At the ML-HSE level, Te_Sb in hexagonal gallium(III) antimonide in P6_3mc, hexagonal (remark: further charges may be stable) shows a donor level (+1/0) above Ev of 0.69 eV.
According to ML-r²SCAN, hexagonal Y9Zr6Sn8Pt intermetallic in P-62m, hexagonal has a ρ(300 K) of 112 μΩ-cm.
At the ML-r²SCAN level, BaVO3Br in Pnma shows an ε∞ of 4.02.
According to ML-r2SCAN+rVV10 with HSE06 band edges, the K (110)/Sr-terminated SrHfO3 (010) interface has a barrier height ΦBn of 1.70 eV.
At the ML-r²SCAN level, Ni3Zr/a-Al2O3, with 7 O/nm² at the interface (remark: a learned potential made the glass) shows a rigid work of separation of 2.86 J/m².
At the ML-r2SCAN+rVV10 level, orthorhombic NaCdBr3 (sodium cadmium bromide) in Pnma, orthorhombic shows an E_f of -1.34 eV atom⁻¹.
At the ML-r²SCAN level, rhombohedral gallium orthoborate in R-3c, rhombohedral shows an estimated E_gap of 5.11 eV.
At the ML-r2SCAN+rVV10 with HSE06 band edges level, ThNiSn (110) [F-43m] deposited on AlInAs2 (112) [P-4m2] [zincblende (110)] shows a ΔEv (ThNiSn relative to AlInAs2) of 0.65 eV.